Formula & Functional & Remark & Φ$_{Bn}$ [eV] \\
\hline
Ni/Si(110) Schottky contact & ML-r2SCAN with HSE06 band edges & this method failed a lab check & 0.5 \\
WRh$_3$/BAs(001) Schottky contact & ML-r2SCAN with HSE06 band edges & this method failed a lab check & 1.4 \\
Hf$_2$Si/AlGaN$_2$(0001) Schottky contact & ML-r2SCAN with HSE06 band edges & this method failed a lab check & 0.8 \\
Ta/β-Ga$_2$O$_3$(001) Schottky contact & ML-r2SCAN with HSE06 band edges & this method failed a lab check & 0.0 \\